| Formula | Functional | Areal energy density of the interface [J/m²] |
|---|---|---|
| LaSn3/6H-SiC(0001) metal-semiconductor junction | ML-r2SCAN | 1.44 |
| BaSi/6H-SiC(0001) metal-semiconductor junction | ML-r2SCAN | 1.84 |
| YPb3 on AlAs(001) | ML-r2SCAN | 0.09 |
| CaAl2/Si(001) metal-semiconductor junction, with Mo segregation | ML-r2SCAN | 0.58 |
| Cr3Si on 4H-SiC(0001) | ML-r2SCAN | 2.72 |
| WNi4 on β-Ga2O3(100) | ML-r2SCAN | 2.31 |
| TiNi on BAs(110) | ML-r2SCAN | 0.36 |
| CaAg/AlP(001) metal-semiconductor junction | ML-r2SCAN | -0.40 |